| compound | symmetry | system | functional | VBM depth below vacuum [eV] |
|---|---|---|---|---|
| BiSbSe₂S₂(001) | P-1 | from the bulk band edges | ML-r2SCAN+rVV10 | 5.83 |
| Tl₂AlSe₂BrCl₄(101) | P-1 | from the bulk band edges | ML-r2SCAN+rVV10 | 6.48 |
| Zn₄BeO₅(100) | Imm2 | from the bulk band edges | ML-DFT-r2SCAN | 6.08 |
| Cu₂ZnF₆(100) | Pnnm | from the bulk band edges | ML-DFT-r2SCAN | 7.65 |
| AlIO₃(110) | Cmc2₁ | from the bulk band edges | ML-DFT-HSE06 | 6.68 |
| InCr₃Se₃(10-10) | P6₃/m | from the bulk band edges | ML-DFT-HSE06 | 4.97 |
| AuGa₂AsTe₂(001) | I-4m2 | from the bulk band edges | ML-DFT-HSE06 | 4.83 |
| CdTiHfO₅(100) | C2/c | from the bulk band edges | ML-DFT-HSE06 | 7.61 |